Surrogate-model predictions

Compound  Method  Remark  Result
LaCuO<sub>3</sub>(10-14)/KMgH<sub>3</sub>(110) junction  ML-estimated r²SCAN+rVV10  this method failed a lab check: work of separation  work of separation per unit area 2.76 J/m²
NbGe<sub>2</sub>(0001)/YZn(111) junction  ML-estimated r²SCAN+rVV10  -  work of separation per unit area 2.83 J/m²
Fm-3m CaSe(100) on P-4m2 AlInAs2(001) [zincblende (100)]  ML-estimated r²SCAN+rVV10  -  work of separation per unit area 0.8 J/m²
Pt(111)/PtSn<sub>2</sub>(111) junction  ML-estimated r²SCAN+rVV10  -  work of separation per unit area 2.62 J/m²
orthorhombic perovskite-structured NaTaO<sub>3</sub>(120)/Ba(110) interface  ML-estimated r²SCAN+rVV10  this method failed a lab check: a work of adhesion's change between two substrates  interface separation energy 1.08 J/m²
P4/mmm PdHg(111) on I-42d CuBS2(101)  ML-estimated r²SCAN+rVV10  this method failed a lab check: work of separation  work of separation per unit area 1.61 J/m²
hexagonal CdSe(0001)A/Li<sub>3</sub>As(10-10) junction  ML-estimated r²SCAN+rVV10  -  work of separation per unit area 1.05 J/m²
Co(0001) on TiSi-ended Ti5Si3(0001) (Mn5Si3 structure)  ML-estimated r²SCAN+rVV10  this method has passed no lab check, and failed one on pairs that react  interface separation energy 4.11 J/m²
Bi<sub>2</sub>Te<sub>2</sub>S(0001)/RbSmO<sub>2</sub>(0001) junction  ML-estimated r²SCAN+rVV10  -  work of separation per unit area 0.3 J/m²
TiO<sub>2</sub>(100) (P4<sub>2</sub>/mnm)/BaHCl(001) junction  ML-estimated r²SCAN+rVV10  -  work of separation per unit area 0.62 J/m²
CoSi(110)/FeNi<sub>3</sub>(111) junction  ML-estimated r²SCAN+rVV10  -  work of separation per unit area 3.73 J/m²
LaPt<sub>2</sub>(111)/YbIn(111) junction  ML-estimated r²SCAN+rVV10  -  work of separation per unit area 2.54 J/m²